Machine-learning estimates, not calculations

compound; theory; remark; work of separation [J m-2]
Pm-3m LuPd(110) on R-3m NiCl2(0001); ML-predicted r2SCAN+rVV10; this method failed a lab check: work of separation; 0.45
Zn (0001) [P63/mmc]/ScNbO4 (010) [P2/c]; ML-predicted r2SCAN+rVV10; this method failed a lab check: work of separation; 0.57
P21/m HfSe3(101) on P21/c SrNb2O6(010); ML-predicted r2SCAN+rVV10; -; 0.62
AlN (10-10) [P63mc]/SrCO3 (001) [Pnma]; ML-predicted r2SCAN+rVV10; -; 2.11
Ti (10-10) [P63/mmc]/Sr2NI (10-14) [R-3m]; ML-predicted r2SCAN+rVV10; this method failed a lab check: work of separation; 1.83
Cu3Au (111) on PbF2 (110); ML-predicted r2SCAN+rVV10; this method failed a lab check: a work of adhesion's change between two substrates; 0.51
ScPt (110) [Pm-3m]/Be (0001) [P63/mmc]; ML-predicted r2SCAN+rVV10; -; 2.82
Cu6Sn5 (001) [C2/c]/CaCN2 (01-12) [R-3m]; ML-predicted r2SCAN+rVV10; this method failed a lab check: work of separation; 0.82
I4/mmm TiGa3(001) on I-42d MgGeP2(101); ML-predicted r2SCAN+rVV10; this method failed a lab check: work of separation; 1.59
Fd-3m YPt2(100) on I4/mmm TiH2(101); ML-predicted r2SCAN+rVV10; -; 2.46
BeTe (100) [F-43m]/InP (100) [F-43m]; ML-predicted r2SCAN+rVV10; -; 1.83
SrGa4 (101) [I4/mmm]/CuInSe2 (101) [I-42d]; ML-predicted r2SCAN+rVV10; this method failed a lab check: work of separation; 1.25